Note: every value here is a machine-learned estimate of the named method's result; none was calculated or measured. Some random noise has been added.

Modelling the Au–Ta complex (Au_{Sc}–Ta_{i}) in C-type Sc2O3 with ML-estimated HSE, one finds that the binding energy (positive if they attract) (between neutral defects) is 6.4 eV.
Within the ML-estimated HSE approximation, the binding energy (positive if they attract) (between neutral defects) for the Sb–Ta complex (Sb_{O}–Ta_{Zn}) in B4 ZnO takes the value 1.41 eV.
With exchange and correlation described by ML-estimated HSE, the pairing energy (> 0 is attractive) for neutral pair from neutral constituents for interstitial Co next to interstitial O in theta-Al2O3 (C2/m) is about 3.6 eV.
System: a complex of Si replacing As and W at an interstitial site in cubic GaAs; functional: ML-estimated HSE; binding energy of the complex (positive = bound) for neutral pair from neutral constituents: about 1.13 eV.
